Estimates for ideal, clean interfaces

surrogate r2SCAN+rVV10 gives ThIr5(10-10) covered by TiC(100) a work of separation W_sep of 3.22 J/m^2.
surrogate r2SCAN+rVV10 gives ScTe(10-13) covered by FeRh(111) a work of separation W_sep of 2.92 J/m^2.
surrogate r2SCAN+rVV10 predicts that Rb2O(111) covered by YH2(111) (remark: this method failed a lab check: work of separation) has a work of separation W_sep of 0.26 J/m^2.
surrogate r2SCAN+rVV10 gives SmRh(110) covered by Nb3Si(100) a work of separation W_sep of 3.14 J/m^2.